KTb2CuS4 in Cmcm, orthorhombic by ML-r2SCAN+rVV10 shifted to the HSE06 gap (remark: 4f levels left out) → predicted onset above band gap 0.63 eV
SrMnH4 in I4/mcm by ML-r2SCAN+U shifted to the HSE06 gap → predicted onset above band gap 0.29 eV
Dy(OH)2Br in P21/m by ML-r2SCAN+rVV10 shifted to the HSE06 gap (remark: 4f levels left out) → predicted onset above band gap 0.60 eV
Ba2MgAl2As4 in C2/m, monoclinic by ML-r2SCAN shifted to the HSE06 gap + SOC → predicted onset above band gap 0.49 eV
Cs2SrCeS4 in P2/m, monoclinic by ML-r2SCAN+rVV10 shifted to the HSE06 gap → predicted onset above band gap 0.33 eV
NH4PdBr3 in P-4m2 by ML-r2SCAN shifted to the HSE06 gap → predicted onset above band gap 0.35 eV
Sr3LaCo4O12 in P1, triclinic by ML-r2SCAN+U shifted to the HSE06 gap → predicted onset above band gap 0.12 eV
Li6Cu8ZnMo12O48 in P1, triclinic by ML-r2SCAN shifted to the HSE06 gap → predicted onset above band gap 0.09 eV
Tb2CuB8TeO18 in Pnma, orthorhombic by ML-r2SCAN shifted to the HSE06 gap + SOC (remark: 4f levels left out) → predicted onset above band gap 0.26 eV
Mn2V3O8 in P6_3, hexagonal by ML-r2SCAN+U shifted to the HSE06 gap → predicted onset above band gap 0.04 eV
PtC2O5 in P2_1/c, monoclinic by ML-r2SCAN shifted to the HSE06 gap → predicted onset above band gap 0.19 eV
Cs2Be2S3 in C2/c, monoclinic by ML-r2SCAN+rVV10 shifted to the HSE06 gap → predicted onset above band gap 0.36 eV
SrCaMg4Sb4 in P6_3/mmc, hexagonal by ML-r2SCAN+rVV10 shifted to the HSE06 gap → predicted onset above band gap 1.07 eV
CaAgS2O8 in P-1, triclinic by ML-r2SCAN shifted to the HSE06 gap → predicted onset above band gap 0.07 eV
LiAl2PN4 in C2/c, monoclinic by ML-r2SCAN+rVV10 shifted to the HSE06 gap → predicted onset above band gap 0.92 eV
Cs2Sr2BiN in P-1, triclinic by ML-r2SCAN shifted to the HSE06 gap + SOC → predicted onset above band gap 0.28 eV
dysprosium niobate (DyNbO4) in C2/c, monoclinic by ML-r2SCAN+U shifted to the HSE06 gap (remark: 4f levels left out) → predicted onset above band gap 0.26 eV
CaNi3(P2O7)2 in P2_1/c, monoclinic by ML-r2SCAN+U shifted to the HSE06 gap → predicted onset above band gap 0.09 eV
Rb2TiOS2 in P2_1/c, monoclinic by ML-r2SCAN shifted to the HSE06 gap → predicted onset above band gap 0.07 eV
Sr3TeAs4 in Pnma by ML-r2SCAN+rVV10 shifted to the HSE06 gap → predicted onset above band gap 0.20 eV
PdSc2O4 in P4/ncc, tetragonal by ML-r2SCAN shifted to the HSE06 gap + SOC → predicted onset above band gap 0.22 eV
Rb4AgNp3O12 in Im-3m, cubic by ML-r2SCAN shifted to the HSE06 gap → predicted onset above band gap 0.53 eV
Fr2TlSn2F7 in I4/mmm, tetragonal by ML-r2SCAN shifted to the HSE06 gap → predicted onset above band gap 0.03 eV
Cs5K5Sn2Sb6 in P21/c by ML-r2SCAN+rVV10 shifted to the HSE06 gap → predicted onset above band gap 0.12 eV
ClI in C2/m, monoclinic by ML-r2SCAN+rVV10 shifted to the HSE06 gap → predicted onset above band gap 0.29 eV
Na2TiOSe2 in P21/c by ML-r2SCAN shifted to the HSE06 gap → predicted onset above band gap 0.08 eV
Ra5Sr5As4O4 in C2/c by ML-r2SCAN+rVV10 shifted to the HSE06 gap → predicted onset above band gap 0.08 eV
Ni4SeI6 in C2/m, monoclinic by ML-r2SCAN+rVV10 shifted to the HSE06 gap → predicted onset above band gap 0.30 eV
NaSiS6 in Cc by ML-r2SCAN+rVV10 shifted to the HSE06 gap → predicted onset above band gap 0.09 eV
Sr4Y2Fe2O11 in Pmc2_1, orthorhombic by ML-r2SCAN+U shifted to the HSE06 gap → predicted onset above band gap 0.15 eV
Ag3(AsO4)2 in P1 by ML-r2SCAN shifted to the HSE06 gap → predicted onset above band gap 0.10 eV
lanthanum oxyselenide (La2O2Se) in P-3m1, trigonal by ML-r2SCAN shifted to the HSE06 gap → predicted onset above band gap 0.49 eV